Estimates, from a fitted model

Columns: ML-estimated direct gap [eV]; ML-estimated fundamental band gap [eV]
Al0.31Ga1.69O3 | 5.38 5.16
Cs2AgBiBr4.22I1.78 | 2.39 2.17
Y0.97Yb0.03N | 1.46 1.80
Hf0.5Ta0.5N1.13O0.87 | 2.34 2.02
MgSb2 | 1.25 1.01
Ba9Fe6Bi2Se4O20 | 1.80 1.39
Be0.09Mg0.91O | 7.46 7.66
Te2As12S | 0.73 0.87
PbSi6Se0.2S9.8 | 2.63 2.29
Al0.84Ga1.16O3 | 6.37 5.92
RbSeH | 3.71 3.63
Ni2GeSe4 (Pnma) | 0.88 0.61
CsEr2Ag3Se5 | 2.06 1.79
Ga2Tl2TeS3 | 1.79 2.04
Ge3AsH9 (P-1) | 4.47 4.27
Cu2InAsS4 | 1.81 1.69